| compound | space group | case | method | remark | result |
|---|---|---|---|---|---|
| LaGa3O6 | Pbca | - | ML-DFT (r2SCAN) | - | average elastic wave velocity vm 3.51 km/s |
| In2(CN2)3 | R-3c | - | ML-hybrid DFT (HSE06) | - | clamped-ion polarisability 17.4 Å³ per formula unit |
| InPd4Ca | F-43m | - | ML-DFT (r2SCAN) | - | absorption cross section per unit volume of a small sphere in water from 400 to 700 nm 19.4 μm²/μm³ |
| ordered MoTe1.5S0.5 | R-3c | - | ML-DFT (r2SCAN) | - | Fröhlich α (electrons) 0.075 |
| Rh2Mn3Ge4 | C2/m | - | ML-DFT (r2SCAN) | - | cohesive energy of the solid 4.27 eV/atom |
| Ti8AuAg4 | Pmm2 | - | ML-DFT (r2SCAN) | - | reflectivity at the dip 52.1 % |
| BaLaMg | I4mm | - | ML-DFT (r2SCAN) | - | reflectivity (650 nm) 60.4 % |
| PaCuTlS4 | P2_1/m | - | ML-DFT (r2SCAN) | - | D(EF) 0.145 per eV per atom |
| AgRh2La3 | P4/mmm | - | ML-DFT (r2SCAN) | - | αs (opaque sample) 44.0 % |
| K2GeF6 | P6_3mc | - | ML-DFT (r2SCAN) | - | ρ_calc 3.37 g/cm3 |
| Mg2SrK6H12 | P1 | at 300 kelvin | ML-DFT (r2SCAN) | - | κ-weighted median phonon speed 2.47 km/s |
| IrSnS | P2_1/c | - | ML-r2SCAN + SOC | - | linear-in-k valence-band spin-splitting parameter 0.0000 eV Å |
| Cu2RhSr | R3m | - | ML-DFT (r2SCAN) | - | E(lowest non-FM order) − E(FM) 0 meV per magnetic atom |
| RhGa4ScHfY2 | Amm2 | - | ML-DFT (r2SCAN) | - | volume 19.6 A^3/atom |
| AgPt2S4 | Fd-3m | - | ML-r2SCAN+rVV10 | - | zero-point vibrational energy (ZPVE) 39.9 meV atom⁻¹ |
| Ta(110) on Li2SiO3(100) (lithium metasilicate structure) | - | - | ML-r2SCAN+rVV10 | this method failed a lab check | W_adh (upper limit 2 × metal surface energy) 0.82 J/m2 |